A fitted model's guesses for known or invented materials (not simulated directly)

We ran ML-r2SCAN on FePt9Au2 (space group Cmm2) and found that its ρλ is 10.3 ×10⁻¹⁶ Ω m².